- SrPtO₃ (Imma, orthorhombic): ML-DFT-r2SCAN hole density-of-states effective mass 2.94 m_e
- Fr₂Ca₃H₈ (C2/m, monoclinic): ML-r2SCAN+rVV10 hole density-of-states effective mass 4.5 m_e
- Ba(PF₆)(BF₄) (P2₁/m, monoclinic): ML-DFT-r2SCAN hole density-of-states effective mass 17.8 m_e
- NaLiO (Pmmn): ML-r2SCAN+rVV10 hole density-of-states effective mass 4.4 m_e
- NiLa₂(TeO₆)(O₂) (P1̄, triclinic): ML-DFT-r2SCAN hole density-of-states effective mass 4.8 m_e
- MnFeF₆ (R3̄, rhombohedral): ML-r2SCAN+U hole density-of-states effective mass 3.49 m_e
- Cs₄RuIrO₆ (C2, monoclinic): ML-DFT-r2SCAN hole density-of-states effective mass 12.7 m_e
- NaCa₂MgAlF₁₀ (P1̄, triclinic): ML-DFT-r2SCAN hole density-of-states effective mass 19.2 m_e